Surrogate-model predictions for materials that may not exist (not simulated directly)

ML-r2SCAN+rVV10 predicts that MgCl2(0001) grown on SrO(100), fit 2 (remark: this method failed a lab check) has a work of separation per unit area of 0.23 J/m^2. ML-r2SCAN+rVV10 predicts that Ti3SiC2(10-12) grown on InP(100) (remark: this method failed a lab check) has a work of separation per unit area of 2.46 J/m^2. ML-r2SCAN+rVV10 predicts that MgPd(100) grown on Cu2ZnGeTe4(001) (remark: this method failed a lab check) has a work of separation per unit area of 2.10 J/m^2. ML-r2SCAN+rVV10 gives BaPd(010) grown on GaP(100), fit 2 (remark: this method failed a lab check) a work of separation per unit area of 1.43 J/m^2. ML-r2SCAN+rVV10 predicts that P-421c Pd4Se(100) on P42/mnm SnO2(110) (remark: this method failed a lab check) has a work of separation per unit area of 1.61 J/m^2. ML-r2SCAN+rVV10 predicts that I-42d AgInTe2(110) on F-43m BeSe(110) (remark: this method failed a lab check) has a work of separation per unit area of 0.19 J/m^2. ML-r2SCAN+rVV10 predicts that TaB(010) grown on TaSi2(10-11) (remark: this method failed a lab check) has a work of separation per unit area of 4.85 J/m^2. ML-r2SCAN+rVV10 predicts that Bi2TeO5(100) grown on hexagonal CdS(11-20) (remark: this method failed a lab check) has a work of separation per unit area of 0.41 J/m^2. ML-r2SCAN+rVV10 gives Fd-3m LaPt2(100) on Fm-3m KCl(100) (remark: this method failed a lab check) a work of separation per unit area of 0.55 J/m^2. ML-r2SCAN+rVV10 predicts that ScAl3(110) grown on BeSe(110) (remark: this method failed a lab check) has a work of separation per unit area of 0.98 J/m^2. ML-r2SCAN+rVV10 gives Hf(0001) grown on NbB(001) (remark: this method failed a lab check) a work of separation per unit area of 4.49 J/m^2. ML-r2SCAN+rVV10 predicts that Sr2NBr(0001) grown on Sc2PtO2(103) (I4/mmm) (remark: this method failed a lab check) has a work of separation per unit area of 0.45 J/m^2. ML-r2SCAN+rVV10 predicts that TiW(110) [bcc (110)] grown on TaO2(100) (remark: this method failed a lab check) has a work of separation per unit area of 3.25 J/m^2. ML-r2SCAN+rVV10 predicts that MgCl2(0001) grown on Ag2SiS3(10-1) (remark: this method failed a lab check) has a work of separation per unit area of 0.15 J/m^2. ML-r2SCAN+rVV10 gives R-3m PdCoO2(01-15) on P63/mmc MgMoN2(0001), fit 2 (remark: this method failed a lab check) a work of separation per unit area of 2.98 J/m^2. ML-r2SCAN+rVV10 predicts that LaSeF(10-10) grown on CuSbS2(001) (remark: this method failed a lab check) has a work of separation per unit area of 0.41 J/m^2. ML-r2SCAN+rVV10 gives I4/mmm BaO2(001) on F-43m InSb(110) (remark: this method failed a lab check) a work of separation per unit area of 0.35 J/m^2. ML-r2SCAN+rVV10 gives Immm Nb3B4(101) on Pbcn AlTaO4(010) (remark: this method failed a lab check) a work of separation per unit area of 1.93 J/m^2. ML-r2SCAN+rVV10 gives P-3m1 La2O3(01-11) on Pbcn MgTe2O5(010) (remark: this method failed a lab check) a work of separation per unit area of 1.07 J/m^2. ML-r2SCAN+rVV10 gives Co2B(101) grown on TiAl(101) (remark: this method failed a lab check) a work of separation per unit area of 4.63 J/m^2. ML-r2SCAN+rVV10 gives TaN(10-11) (P-62m) grown on AgAlTe2(101) (remark: this method failed a lab check) a work of separation per unit area of 1.37 J/m^2. ML-r2SCAN+rVV10 gives Ti2AlC(0001) grown on CdZnTe2(100) [zincblende (110)] (remark: this method failed a lab check) a work of separation per unit area of 2.39 J/m^2. ML-r2SCAN+rVV10 gives GaP(110) grown on ZrTe3(001) (remark: this method failed a lab check) a work of separation per unit area of 0.30 J/m^2. ML-r2SCAN+rVV10 predicts that TbHg(100) grown on LaBO3(011) (remark: this method failed a lab check) has a work of separation per unit area of 1.32 J/m^2.